Surrogate-model predictions

formula	space group	case	method	migration barrier [eV]
diamond-cubic silicon	-	migration of the vanadium interstitial, q=+1	estimated hybrid DFT (HSE06)	1.17
SiC	P63mc	Mn migration by the interstitial mechanism, 4H, charge +2	ML-DFT (r2SCAN)	2.74
bcc tungsten	-	diffusion of the As_W-V_W complex	ML-estimated DFT (r2SCAN)	2.09
rutile tin dioxide	-	migration of the vanadium interstitial, q=+2	estimated hybrid DFT (HSE06)	1.01
rock-salt magnesium oxide	-	migration of the Cl interstitial, q=-1	ML-estimated DFT (r2SCAN)	1.46
zinc-blende ZnS	-	migration of the La interstitial, q=+3	surrogate DFT (r2SCAN)	1.33
fcc gold	-	diffusion of the I_Au-V_Au complex	ML-predicted DFT (r2SCAN)	0.82
BeO	P63mc	Hf migration by the interstitial mechanism, wurtzite, charge +1	ML-predicted DFT (r2SCAN)	2.02
polar orthorhombic hafnium oxide	-	migration of the Re interstitial, q=+1	ML-DFT (r2SCAN)	2.57
garnet YAG	-	diffusion of the As_O-V_O complex, q=-1	surrogate DFT (r2SCAN)	3.66
bcc molybdenum	-	diffusion of the Ba_Mo-V_Mo complex	surrogate DFT (r2SCAN)	1.93
bixbyite indium oxide	-	migration of the Ag interstitial, q=+2	ML-estimated hybrid DFT (HSE06)	0.75
ZrO2	P21/c	Al migration by the vacancy mechanism, monoclinic, on Zr's site, paired with a vacancy of Zr, charge -5	ML-predicted DFT (r2SCAN)	2.31
YF3	Pnma	Ga migration by the interstitial mechanism, orthorhombic, charge +1	ML-hybrid DFT (HSE06)	0.91
GeO2	P42/mnm	C migration by the interstitial mechanism, rutile, charge +2	ML-estimated DFT (r2SCAN)	1.73
diamond-cubic carbon	-	diffusion of the Ag_C-V_C complex, q=-2	ML-predicted DFT (r2SCAN)	8.34
WS2	P63/mmc	Zr migration by the interstitial mechanism, bulk 2H, charge +2	ML-predicted DFT (r2SCAN)	1.61
θ-alumina	-	migration of the Re interstitial, q=+1	estimated DFT (r2SCAN)	1.07
fcc aluminum	-	diffusion of the Ca_Al-V_Al complex	ML-estimated DFT (r2SCAN)	1.17
orthorhombic disilicon dinitride oxide	-	migration of the Cr interstitial, q=0	estimated hybrid DFT (HSE06)	0.45
α-quartz silica	-	migration of the Ga interstitial, q=+1	ML-predicted DFT (r2SCAN)	0.29
zinc-blende ZnTe	-	diffusion of the F_Te-V_Te complex, q=+1	ML-predicted hybrid DFT (HSE06)	2.12
cuprite cuprous oxide	-	migration of the Co interstitial, q=+3	ML-estimated DFT (r2SCAN)	0.82
hexagonal lanthanum oxide	-	migration of the Au interstitial, q=+3	surrogate DFT (r2SCAN)	1.4
Pt	Fm-3m	In migration by the vacancy mechanism, fcc, on Pt's site, paired with a vacancy of Pt	ML-predicted DFT (r2SCAN)	1.5
zinc-blende boron nitride	-	diffusion of the Ge_B-V_B complex, q=-2	surrogate hybrid DFT (HSE06)	3.63
zinc-blende ZnSe	-	migration of the W interstitial, q=+4	ML-DFT (r2SCAN)	1.48
CdTe	F-43m	K migration by the vacancy mechanism, zinc-blende, on Cd's site, paired with a vacancy of Cd, charge -3	ML-DFT (r2SCAN)	1.64
zinc-blende gallium arsenide	-	diffusion of the Ta_Ga-V_Ga complex, q=-4	ML-DFT (r2SCAN)	2.17
ZnO	P63mc	Te migration by the vacancy mechanism, wurtzite, on O's site, paired with a vacancy of O, charge 0	surrogate DFT (r2SCAN)	2.87
bixbyite scandium oxide	-	migration of the Co interstitial, q=+3	ML-predicted DFT (r2SCAN)	2.18
GaN	P63mc	Fe migration by the interstitial mechanism, wurtzite, charge +3	surrogate DFT (r2SCAN)	1.47